Estimates from a network trained on simulations for materials that may not exist (not simulated directly):

Formula & Functional & Unrelaxed work of separation [J/m²] \\
\hline
IrTe$_2$/SnO monolayer junction & ML-r2SCAN+rVV10 & 0.3 \\
Co(0001)/SnSe$_2$ monolayer junction & ML-r2SCAN+rVV10 & 3.3 \\
WSi$_2$(110)/SnS$_2$ monolayer junction & ML-r2SCAN+rVV10 & 3.2 \\
Sn(100)/MoTe$_2$ monolayer junction & ML-r2SCAN+rVV10 & 0.4 \\
Re(10$\bar{1}$0)/BiOI monolayer junction & ML-r2SCAN+rVV10 & 0.8 \\
As(01$\bar{1}$2)/MoSi$_2$N$_4$ monolayer junction & ML-r2SCAN+rVV10 & 0.3 \\
In(001)/ZrSe$_3$ monolayer junction & ML-r2SCAN+rVV10 & 0.8 \\
TaN(110)/WSSe monolayer (S side down) junction & ML-r2SCAN+rVV10 & 1.5 \\
TiN(110)/InSe monolayer junction & ML-r2SCAN+rVV10 & 2.4 \\
Pd(110)/α-In$_2$Se$_3$ monolayer (octahedral In down) junction & ML-r2SCAN+rVV10 & 1.8 \\
monolayer SnO on As(0001) & ML-r2SCAN+rVV10 & 0.2 \\
monolayer PtTe2 on Ni(100) & ML-r2SCAN+rVV10 & 1.9 \\
In(101)/WSSe monolayer (S side down) junction & ML-r2SCAN+rVV10 & 0.4 \\
RuAl(110)/SnO monolayer junction & ML-r2SCAN+rVV10 & 2.0 \\
Nb(110)/ZrS$_2$ monolayer junction & ML-r2SCAN+rVV10 & 2.9 \\
Ag(100)/α-In$_2$Se$_3$ monolayer (tetrahedral In down) junction & ML-r2SCAN+rVV10 & 0.6 \\
monolayer WSi2N4 on Re(10-10) & ML-r2SCAN+rVV10 & 0.5 \\
Sn(100)/HfSe$_2$ monolayer junction & ML-r2SCAN+rVV10 & 0.4 \\
IrO$_2$(110)/HfS$_2$ monolayer junction & ML-r2SCAN+rVV10 & 0.3 \\
Ni(110)/GaTe monolayer junction & ML-r2SCAN+rVV10 & 1.4 \\
monolayer GaS on PtTe & ML-r2SCAN+rVV10 & 0.3 \\
Cd(0001)/GeSe monolayer junction & ML-r2SCAN+rVV10 & 0.5 \\
monolayer MoS2 on Tl(0001) & ML-r2SCAN+rVV10 & 0.5 \\
Mo(111)/BiOCl monolayer junction & ML-r2SCAN+rVV10 & 0.8 \\
Au(110)/PtSe$_2$ monolayer junction & ML-r2SCAN+rVV10 & 1.0 \\
Zr(0001)/SnS monolayer junction & ML-r2SCAN+rVV10 & 4.7 \\
monolayer phosphorene on Ni(111) & ML-r2SCAN+rVV10 & 3.2 \\
AuIn$_2$(111)/GaS monolayer junction & ML-r2SCAN+rVV10 & 0.3 \\
W(111)/InSe monolayer junction & ML-r2SCAN+rVV10 & 4.4 \\
monolayer TiS3 on Cu3Au(111) & ML-r2SCAN+rVV10 & 1.0 \\
Mo(100)/Bi$_2$Te$_3$ monolayer junction & ML-r2SCAN+rVV10 & 3.9 \\
Cd(0001)/PtSe$_2$ monolayer junction & ML-r2SCAN+rVV10 & 0.6 \\